Estimates, from a fitted model

# ML-estimated band gap [eV]; ML-estimated thermal conductivity [W/m·K]; ML-estimated volume per atom V₀ [Å³]; ML-estimated formation enthalpy per atom [eV per atom]
cubic KAs2 (#205) | 1.30, 1.24, 31.1, -0.40
CsCd4In5O12 | 2.51, 4.07, 14.34, -1.67
Mg0.83Hg0.17Te | 1.96, 1.41, 32.9, -0.88
CoPb2WS6 | 1.15, 0.93, 21.6, -0.55
Co2.54Fe0.46O6Te | 2.15, 4.36, 10.85, -1.38
Ba4Au3Se8Cl | 1.48, 0.52, 28.7, -1.27
SnSi0.2Ge0.8S3 | 2.28, 1.14, 24.8, -0.51
Co0.6Hg0.4Cl2 | 3.30, 1.13, 23.7, -0.94
Cu0.68Ag0.3In0.75Ga0.25Te2 | 0.99, 1.47, 29.8, -0.32
Y1.96Gd0.04O3 | 5.74, 8.6, 14.96, -3.96
LaSbS2Te | 0.96, 0.94, 27.7, -1.26
CsBiO3 | 2.29, 1.61, 19.82, -1.29
tetragonal Lu0.61Yb0.39VO4 (#141) | 3.62, 5.0, 12.92, -3.16
Ba0.98Cu0.02O | 3.59, 1.78, 20.9, -2.82
K2Sn2Te5 | 1.00, 0.56, 36.3, -0.60
MgTi0.96Zr0.04O3 | 4.06, 5.1, 10.22, -3.27
Na0.9K0.1Sn | 0.78, 0.79, 31.6, -0.25
Rb3Bi2Cl9 | 3.02, 0.375, 32.0, -1.58
CuSbPbS0.6Se2.4 | 0.92, 0.51, 24.9, -0.34
cubic Sc0.9Mg0.1N (#225) | 1.46, 11.0, 11.23, -2.05
Cs2SnGeI6 | 1.35, 0.374, 44.2, -0.99
Na2Ce(VO4)2 | 2.30, 2.22, 13.95, -2.73
Ge0.34S0.2Pb0.8Se0.66 | 0.67, 0.460, 27.1, -0.37
Al1.45Sb0.55Se0.03 | 0.99, 13.6, 22.3, -0.08